# Machine-learning estimates for real and hypothetical materials (not first-principles results)

an ML model of a learned potential gives amorphous MgO/SrO/Y2O3-doped SiO2 (11.3 mol% MgO, 4.1 mol% SrO and 3.1 mol% Y2O3) a density (d) of 2.5 g/cm3.
an ML model of a learned potential predicts that amorphous Al2O3/Y2O3-doped Ga2O3 (11 mol% Al2O3 and 9 mol% Y2O3) has a density (d) of 4.2 g/cm3.
an ML model of a learned potential gives amorphous SiO2-MgO-Al2O3 (molar ratio 56:29.7:14.3) a density (d) of 2.5 g/cm3.
an ML model of a learned potential predicts that amorphous Si78Mg14Y8 oxynitride with 9% N has a density (d) of 2.6 g/cm3.